# Surrogate-model predictions for possibly hypothetical materials (not first-principles results)

Crystal & Symmetry & Method & Plasma frequency [eV] \\
\hline
ZrPt2Zn2 & Fddd, #70 & ML-r2SCAN & 2.48 \\
TaFe18CuNi3Pt5 & P1 & ML-r2SCAN & 3.59 \\
Ca6Hf2Zn3Ni6Hg2 & P4/mmm, #123 & ML-r2SCAN+rVV10 & 3.30 \\
TaMo3Tc4 & Im-3m, #229 & ML-r2SCAN & 6.71 \\
Sr2As3OsPd5 & P4/mmm, #123 & ML-r2SCAN & 3.32 \\
LaY5Au4 & P4/mmm, #123 & ML-r2SCAN & 3.86 \\
Sr2AuZn & I4mm & ML-r2SCAN & 4.08 \\
Mn3Be4Nb2Zn15 & Cmmm, #65 & ML-r2SCAN & 2.65 \\
Al6V4ZnFe7 & Immm & ML-r2SCAN & 2.07 \\
LaSc2Ag & P6/mmm, #191 & ML-r2SCAN & 2.98 \\
Pr6Zn5 & I4/mmm, #139 & ML-r2SCAN & 2.93 \\
Hf4Ti4Ni7Ge16Pd8 & P2_12_12_1, #19 & ML-r2SCAN & 2.00 \\